Machine-learning estimates for real and hypothetical materials:

According to ML-r2SCAN+rVV10, monolayer HfSe2 on Mo(110) has a unrelaxed work of separation of 1.6 J/m².